Machine-learning estimates, not calculations

Within ML-predicted r2SCAN+rVV10, Mn5Si3-type Y5Si3(10-10) with a tetragonal MoSi2(101) overlayer is found to have an ideal work of separation of 3.4 J/m².